These calculated values have been blurred a little, so none is exact

formula & symmetry & system & functional & remark & result \\
\hline
hexagonal La2O3 & - & vacancy-mediated S diffusion on the O sublattice, q=0 & approximate DFT (r2SCAN) & At the highest saddle the closed shell isn't the lowest electronic state; In r2SCAN a state with 2 unpaired electrons is lower at the lowest form or the saddle, and no path was calculated in it & (0 0 1) in-plane migration barrier 3.17 eV \\
GaSb & F-43m & Ti migration by the vacancy mechanism, zinc-blende, on Ga's site, paired with a vacancy of Ga, charge -2 & approximate DFT (r2SCAN) & - & migration barrier for 3D diffusion 1.51 eV \\
zinc-blende BAs & - & W_{i} diffusion, q=0 & approximate DFT (r2SCAN) & In r2SCAN the search met a form with two or more host atoms on other elements' sites, 2.8 eV under the path's top & migration barrier for 3D diffusion 3.19 eV \\
GaP & F-43m & N migration by the interstitial mechanism, zinc-blende, charge -1 & approximate DFT (r2SCAN) & - & migration barrier for 3D diffusion 2.29 eV \\
4H-SiC & - & La_{i} diffusion, q=+3 & approximate hybrid DFT (HSE06) & - & (0 0 1) in-plane migration barrier 2.47 eV \\
wurtzite AlN & - & Mg_{i} diffusion, q=+2 & approximate DFT (r2SCAN) & - & (0 0 1) in-plane migration barrier 2.22 eV \\
tetragonal SnO & - & Ta_{i} diffusion, q=+2, unpaired electrons: 1 & approximate DFT (r2SCAN) & r2SCAN's barrier changed by +0.33 eV from the smaller supercell to the larger, so it may not be converged in the cell's size; In r2SCAN a form with the displaced host atom further from the guest, or the host further rearranged, lies up to 0.5 eV below the lowest compact form & (0 0 1) in-plane migration barrier 1.64 eV \\
orthorhombic Si2N2O & - & W_{i} diffusion, q=+2, unpaired electrons: 2 & approximate hybrid DFT (HSE06) & If the spin changes on the way, to 4 unpaired electrons, the barrier in r2SCAN could be as low as 0.76 eV; If the spin changes on the way, to 4 unpaired electrons, the barrier in HSE06 could be as low as 0.77 eV & energy barrier for migration along [0 0 1] 1.12 eV \\